film of Au(001) on rock salt-type KBr(001) / ML-r²SCAN+rVV10 (remark: this method failed a lab check) / work of separation: 0.45 J/m²
TiN(001) on Si-ended Mo3Si(110) (A15 structure) / ML-r²SCAN+rVV10 (remark: this method failed a lab check) / work of separation: 1.83 J/m²
film of Cu(111) on orthorhombic perovskite-type CaSnO3(001) / ML-r²SCAN+rVV10 (remark: this method failed a lab check) / work of separation: 1.46 J/m²
film of Mg(0001) on Hf-ended aluminium diboride-type HfB2(0001) / ML-r²SCAN+rVV10 (remark: this method failed a lab check) / work of separation: 2.65 J/m²
film of Pb(001) on ilmenite-type ZnTiO3(0001) / ML-r²SCAN+rVV10 (remark: this method failed a lab check) / work of separation: 0.61 J/m²
film of Bi(0001) on berlinite-type GaPO4(01−12) / ML-r²SCAN+rVV10 (remark: this method failed a lab check) / work of separation: 0.32 J/m²
film of Ba(110) on Si-ended W5Si3-type W5Si3(110) / ML-r²SCAN+rVV10 (remark: this method failed a lab check) / work of separation: 1.97 J/m²
Sb(0001) on B-ended MgB2(10−14) (aluminium diboride structure) / ML-r²SCAN+rVV10 (remark: this method failed a lab check) / work of separation: 0.83 J/m²
Pb(111) on OsO2(101) (rutile structure) / ML-r²SCAN+rVV10 (remark: this method failed a lab check) / work of separation: 1.17 J/m²
Pb(111) on TiSi(110) (FeB structure) / ML-r²SCAN+rVV10 (remark: this method failed a lab check) / work of separation: 1.21 J/m²
film of Be(0001) on ζ-Fe2N-type Mo2C(101) / ML-r²SCAN+rVV10 (remark: this method failed a lab check) / work of separation: 3.51 J/m²
film of Cu3Au(111) on TiSi-ended Mn5Si3-type Ti5Si3(10−11) / ML-r²SCAN+rVV10 (remark: this method failed a lab check) / work of separation: 3.03 J/m²
Tl(0001) on Si-ended RuSi(111) (caesium chloride structure) / ML-r²SCAN+rVV10 (remark: this method failed a lab check) / work of separation: 1.47 J/m²
film of W(110) on Pd-ended delafossite-type PdCoO2(0001) / ML-r²SCAN+rVV10 (remark: this method failed a lab check) / work of separation: 5.86 J/m²
film of Mg(0001) on B-type pentoxide-type Nb2O5(110) / ML-r²SCAN+rVV10 (remark: this method failed a lab check) / work of separation: 1.36 J/m²
CuZn(110) on MgGa2O4(001) (spinel structure) / ML-r²SCAN+rVV10 (remark: this method failed a lab check) / work of separation: 0.70 J/m²
film of Cu3Au(111) on scheelite-type CaMoO4(001) / ML-r²SCAN+rVV10 (remark: this method failed a lab check) / work of separation: 0.53 J/m²
film of Cr(110) on W5Si3-type Mo5Si3(101) / ML-r²SCAN+rVV10 (remark: this method failed a lab check) / work of separation: 4.34 J/m²
film of In(101) on calcium hexaboride-type YB6(111) / ML-r²SCAN+rVV10 (remark: this method failed a lab check) / work of separation: 0.95 J/m²
Ni(001) on CoSi(001) (FeSi structure) / ML-r²SCAN+rVV10 (remark: this method failed a lab check) / work of separation: 4.30 J/m²
film of Os(0001) on Sr-ended orthorhombic perovskite-type SrZrO3(010) / ML-r²SCAN+rVV10 (remark: this method failed a lab check) / work of separation: 0.99 J/m²
film of Pd(001) on Ti-ended aluminium diboride-type TiB2(0001) / ML-r²SCAN+rVV10 (remark: this method failed a lab check) / work of separation: 5.81 J/m²
film of In(101) on ζ-Fe2N-type W2C(101) / ML-r²SCAN+rVV10 (remark: this method failed a lab check) / work of separation: 2.46 J/m²
film of Pt(111) on TaN(10−11) (ε-TaN type) / ML-r²SCAN+rVV10 (remark: this method failed a lab check) / work of separation: 3.95 J/m²